Ta-Pt-Al compound TaPt6Al (space group P4/mmm, No. 123) by ML-DFT-r2SCAN => intraband plasma frequency 2.07 eV
Ag-Zn-Ga compound Ag2Zn6Ga3 (space group P-1, No. 2) by ML-DFT-r2SCAN => intraband plasma frequency 6.68 eV
Y8Co8B8Pd7N (space group P4/nmm, No. 129) by ML-DFT-r2SCAN => intraband plasma frequency 2.31 eV
yttrium bismuth sulfide (Y2BiS) (space group R-3m, No. 166) by ML-DFT-r2SCAN => intraband plasma frequency 3.75 eV
Fe6Si2NiPd (space group P21/c, No. 14) by ML-DFT-r2SCAN => intraband plasma frequency 3.80 eV
La16Mg3Ni4Al (space group R3m) by ML-DFT-r2SCAN => intraband plasma frequency 1.56 eV
Ba-Sr-Zn compound BaSr2Zn3 (space group P6/mmm, No. 191) by ML-DFT-r2SCAN => intraband plasma frequency 3.55 eV
Tb-Co-Pd compound Tb2Co2Pd15 (space group R-3m, No. 166) by ML-r2SCAN, from the Fermi surface => ⟨ω_p⟩ 3.12 eV
Sr-Ni-Zn compound SrNiZn2 (space group Cmcm, No. 63) by ML-DFT-r2SCAN => intraband plasma frequency 4.49 eV
Mg-Hf-Rh-Ga compound Mg2HfRh4Ga (space group P4/mmm, No. 123) by ML-DFT-r2SCAN => intraband plasma frequency 4.16 eV
Mg-Pt-Sn compound MgPtSn2 (space group Cmcm, No. 63) by ML-DFT-r2SCAN => intraband plasma frequency 4.67 eV
Lu-Zr compound LuZr5 (space group F-43m, No. 216) by ML-DFT-r2SCAN => intraband plasma frequency 2.85 eV
LuMn2Ni12Sn6Ge (space group P4/mmm) by ML-DFT-r2SCAN => intraband plasma frequency 3.85 eV
WIr5Se8 (space group F-43m) by ML-DFT-r2SCAN => intraband plasma frequency 1.87 eV
Ba9In2Te3Se (space group R-3m, No. 166) by ML-r2SCAN+rVV10 => intraband plasma frequency 0.98 eV
ZrTl2Ga2Pt8Au (space group Immm, No. 71) by ML-DFT-r2SCAN => intraband plasma frequency 3.83 eV
copper nickel sulfide (Cu2Ni3S4) (space group P21/c, No. 14) by ML-DFT-r2SCAN => ħω_p (r²SCAN) 1.89 eV
Ba-Ni-Al compound Ba2Ni3Al9 (space group C2/c, No. 15) by ML-DFT-r2SCAN => intraband plasma frequency 2.63 eV
TiMnAl2 (space group Cmcm) by ML-DFT-r2SCAN => intraband plasma frequency 3.30 eV
Ba4AuIn (space group C2/c) by ML-DFT-r2SCAN => intraband plasma frequency 1.67 eV
W-Au-Bi compound W5AuBi (space group R3m, No. 160) by ML-DFT-r2SCAN => intraband plasma frequency 3.66 eV
rhodium aluminum silicide (Rh6AlSi2) (space group Cm, No. 8) by ML-DFT-r2SCAN => intraband plasma frequency 2.85 eV
Ni3Ge4 (space group C2/m) by ML-DFT-r2SCAN => intraband plasma frequency 4.81 eV
Nd-Ni-Ga compound NdNiGa2 (space group P4/nmm, No. 129) by ML-DFT-r2SCAN => intraband plasma frequency 4.18 eV
ZrSn2Cu (space group P4/mmm) by ML-DFT-r2SCAN => intraband plasma frequency 5.45 eV
calcium silver ruthenium oxide (CaAgRu2O8) (space group C2/m, No. 12) by ML-DFT-r2SCAN => intraband plasma frequency 0.88 eV
Ba-Pt-Pd compound Ba6PtPd2 (space group Pnnm, No. 58) by ML-DFT-r2SCAN => intraband plasma frequency 1.74 eV
Ba2La2Ga5Cu6Si5 (space group P-3m1, No. 164) by ML-DFT-r2SCAN => intraband plasma frequency 3.46 eV
vanadium iron gallium carbide (VFeGaC) (space group P-3m1, No. 164) by ML-DFT-r2SCAN => intraband plasma frequency 3.03 eV
calcium hafnium carbide (Ca2HfC3) (space group C2/c, No. 15) by ML-DFT-r2SCAN => intraband plasma frequency 2.03 eV
TiReSe (space group P4/nmm) by ML-r2SCAN+rVV10, from the Fermi surface => ⟨ω_p⟩ 3.37 eV
Sc-Mg-Ru-Pt compound ScMgRuPt (space group F-43m, No. 216) by ML-DFT-r2SCAN => intraband plasma frequency 5.85 eV